| crystal | symmetry | method | interband ε2 (1 eV) |
|---|---|---|---|
| Au₆As₅ | Immm | ML-r2SCAN | 40.2 |